# Learned estimates of DFT results for materials that may not exist (not simulated directly)

| compound | space group | system | functional | remark | result |
|---|---|---|---|---|---|
| Hf3TaAm2C2 | P3m1 | - | ML-r²SCAN | - | bulk modulus 112 GPa |
| Cs6Ni3W2SeO14 | Fmm2 | - | ML-r2SCAN+U | - | E_form -1.8 eV per atom |
| AuMnS2 | Ibam | - | ML-HSEsol | - | static εr 10 |
| Cr3Pt2N2 | P-3m1 | (10-12) surface plane | ML-r²SCAN | - | surface energy per unit area 1.8 J m-2 |
| amorphous Si47La30Mg23 oxide | - | - | ML-HSE06 | a learned potential made the glass | estimated E_gap (incl. tail states) 5.7 eV |
| Sr4La8Ge3Ir9 | P3m1 | - | ML-r²SCAN | - | shear modulus G 21 GPa |
| Rb2UO2F4 | C2/m | - | ML-r²SCAN | - | mh 14 m_e |
| NaMn3(CO3)4 | R32 | - | ML-HSE06 | - | estimated VBM–CBM gap 0.1 eV |
| Cu(111) on HfSiO4(101) (zircon structure) | - | - | ML-r2SCAN+rVV10 | this method failed a lab check | work of separation 1.1 J m-2 |
| RuAl (110) deposited on β-YF3-type YF3 (111) | - | - | ML-r2SCAN+rVV10 | this method failed a lab check | work of separation 0.7 J m-2 |
| In2ScSbO6 | P4/n | - | ML-r2SCANh | - | electronic part of the relative permittivity (εel) 4.9 |
| ScAgSi | F-43m | paired Ag-on-Si and Si-on-Ag antisites, charge: 0 | ML-r²SCAN | - | formation energy of a pair of neighbouring anti-site defects 1.8 eV |